Machine-learning estimates, not calculations

compound & symmetry & case & method & result \\
\hline
quartz-type GeO2 & - & +2 state of mobile interstitial Te & ML-predicted r2SCAN & migration energy 0.92 eV \\
Si3N4 & P63/m & diffusing Zr interstitials in charge state +4, β-phase & ML-estimated r2SCAN & diffusion barrier 0.66 eV \\
WS2 & P63/mmc & interstitially diffusing Cr with charge +3, bulk 2H & ML-HSE06 & migration energy 1.4 eV \\
HfO2 & - & Cu interstitial in the 0 charge state, polar orthorhombic & surrogate r2SCAN & activation energy for migration 1.2 eV \\
zinc-blende CdTe & - & interstitial N atom, q = -1 & surrogate r2SCAN & migration barrier 0.9 eV \\
SrTiO3 & - & -3 state of mobile interstitial N, tetragonal & ML-predicted HSE06 & kinetic barrier to long-range diffusion 1.64 eV \\
tetragonal ZrO2 & - & +3 state of In on interstitial sites & ML-predicted r2SCAN & migration barrier 2.17 eV \\
SiC & P63mc & Fe migration by the vacancy mechanism, 4H, on C's site, paired with a vacancy of C, charge 0 & estimated r2SCAN & migration barrier 4.44 eV \\
Al2O3 & R-3c & interstitial Sb in the +3 charge state, corundum & estimated HSE06 & migration energy 3.06 eV \\
bixbyite Sc2O3 & - & interstitially diffusing Fe in the +3 charge state & estimated r2SCAN & migration enthalpy 1.53 eV \\
zinc-blende AlAs & - & C_As–V_As complex in the +2 charge state & ML-predicted HSE06 & rate-limiting migration barrier 2.39 eV \\
zinc-blende ZnTe & - & La interstitial with charge +3 & ML-estimated r2SCAN & long-range migration barrier 1.26 eV \\
MoS2 & P63/mmc & nickel migration by the interstitial mechanism, bulk 2H, charge +1 & ML-estimated r2SCAN & migration barrier 0.74 eV \\
Ga2O3 & C2/m & He on interstitial sites, q = 0, β-phase & ML-estimated HSE06 & hopping barrier for long-range diffusion 0.53 eV \\
ZnO & - & Te atom at an interstitial site with charge +2, wurtzite & ML-r2SCAN & migration barrier 0.75 eV \\
Si & - & interstitial Ni atoms [+1], diamond-cubic & ML-r2SCAN & kinetic barrier to long-range diffusion 0.23 eV \\